formula & space group & functional & remark & predicted energy gap [eV] \\
\hline
monoclinic Hf$_3$TaSb$_2$N$_2$ & C2/m, No. 12 & ML-r²SCAN & - & 0.00 \\
tetragonal SmInO$_2$Br$_2$ & P4mm, No. 99 & ML-r²SCAN+rVV10 & 4f levels left out & 2.91 \\